Rough figures, taken from calculations and perturbed at random

At the approximate HSE06 level, P on Si's site next to P on Si's site in HfSiO4 (I41/amd) (remark: some electrons of P_Si–P_Si(-4) may be the host's own; P_Si–P_Si(-4) may not be converged; some electrons of P_Si–P_Si(-6) may be the host's own; P_Si–P_Si(-6) may not be converged; the host may rearrange around P_Si–P_Si(-6)) shows a charge transition level (-4/-6) below the conduction band minimum of 0.34 eV.

According to approximate HSE06, a complex of germanium substituting for silicon and substitutional silicon on the nitrogen sublattice in β-Si3N4 (remark: Ge_Si–Si_N(+1) can rearrange into a lower defect; the host may rearrange around Ge_Si–Si_N(+1); Ge_Si–Si_N can rearrange into a lower defect) has a fixed-charge binding energy (q = +1) of 0.78 eV.

According to approximate HSE06, Ca at a Ga site paired with a Ge_Ga substitution in β-Ga2O3 (C2/m) has a pair binding energy for a Fermi level at the host's own trapped hole's level of 0.29 eV.

At the approximate HSE06 level, Ta on W's site next to a vacancy of Se in bulk 2H-WSe2 shows a pair binding energy (Ta_W(-1) + v_Se(0) → Ta_W–v_Se(-1)) of 0.48 eV.

According to approximate HSE06, a nearest-neighbor pair of Sn substituting for In and Se replacing a P atom in cubic InP (F-43m) has a complex binding energy for total charge +1 of -0.58 eV.

At the approximate HSE06 level, the Cu_i defect adjacent to the Mg_Al substitutional defect in α-Al2O3 (remark: Mg_Al–Cu_i can rearrange into a lower defect) shows a thermodynamic charge transition level (+1/0) from the valence band of 3.25 eV.

At the approximate HSE06 level, B on Al's site next to a vacancy of N in wurtzite AlN (remark: B_Al–v_N can rearrange into a lower defect) shows a binding energy of the pair in charge state +3 of 2.51 eV.

According to approximate HSE06, Ta in interstitial configuration with charge 0 in bulk 2H-WS2 (unpaired electrons: 5) (remark: If the spin changes on the way, to 1 unpaired electrons, the barrier in r2SCAN could be as low as 1.19 eV; If the spin changes on the way, to 1 unpaired electrons, the barrier in HSE06 could be as low as 1.63 eV; If the spin changes on the way, to 3 unpaired electrons, the barrier in r2SCAN could be as low as 1.25 eV; If the spin changes on the way, to 3 unpaired electrons, the barrier in HSE06 could be as low as 1.65 eV) has a rate-limiting migration barrier (within the (0 0 1) plane) of 2.62 eV.

According to approximate HSE06, a vacant oxygen site beside a carbon atom occupying a nitrogen site in orthorhombic Si2N2O has a binding energy (positive if they attract) (C_N(-1) + v_O(-1) → C_N–v_O(-2)) of -0.17 eV.

According to approximate HSE, a complex of a vanadium-on-silicon substitution and the fluorine interstitial in 4H-SiC has an E_b (isolated defects minus complex) for Fermi level at the conduction band minimum of 0.12 eV.

According to approximate HSE06, a nearest-neighbor pair of a Li interstitial and substitutional Ga on the Si sublattice in silicon has a binding energy (positive if they attract) (Fermi level at mid-gap) of 0.7 eV.

At the approximate HSE06 level, Al on Ga's site next to Cd on Ga's site in wurtzite GaN shows a binding energy (positive if they attract) (Fermi level at the conduction band's bottom) of -0.26 eV.

According to approximate HSE06, Cl on O's site next to N on O's site in monoclinic ZrO2 (P21/c) (remark: Cl_O–N_O(+6) may not be converged) has a binding energy (attraction positive) for Cl_O(+1) + N_O(+5) → Cl_O–N_O(+6) of -0.55 eV.

According to approximate r2SCAN, Br_int in charge state +1 in Ge (Fd-3m) (diamond-cubic) has a migration barrier (in all three dimensions) of 1.22 eV.

According to approximate HSE06, the Zr_Hf-V_Hf pair in polar orthorhombic HfO2 (remark: Zr_Hf–v_Hf(0) has rearranged away from the named sites; the host may rearrange around Zr_Hf–v_Hf(0); the host may rearrange around Zr_Hf–v_Hf(-1); Zr_Hf–v_Hf can rearrange into a lower defect) has a ε(0/-1) above the valence band maximum of 1.55 eV.

According to approximate HSE06, the Si_In-O_i complex in bixbyite In2O3 has a binding energy (positive if they attract) (Si_In(+1) + O_i(0) → Si_In–O_i(+1)) of 0.49 eV.